Learned estimates of DFT results for possibly hypothetical materials

With an ML model of the study of adsorption in HSE06 (starting from r2SCAN's structures), we obtain for the (10-10) facet of SrSb2 (No. 164) an adsorption energy of S by HSE06 of -0.82 eV.
With an ML model of the study of adsorption in HSE06+D4 (starting from r2SCAN+rVV10's structures), we obtain for the (1 1 0) facet of CeMoCN (No. 123) an adsorption energy of CO by HSE06+D4 of -2.00 eV.